Calculated results with some random noise added

formula & symmetry & case & theory & remark & result \\
\hline
HfO2 & P21/c & H migration by the interstitial mechanism, monoclinic, charge -1 & approximate HSE06 & The r2SCAN search in the smaller supercell gave a path whose top lies 0.5 eV above this path's highest saddle in that same cell & migration barrier (within the (1 0 0) plane) 1.61 eV \\
CdTe & F-43m & lithium migration by the vacancy mechanism, zinc-blende, on Cd's site, paired with a vacancy of Cd, charge -3 & approximate r2SCAN & The guest and the vacancy have formal charges of one sign, so they may repel, and be kept together only by the definition & migration energy (in all three dimensions) 1.24 eV \\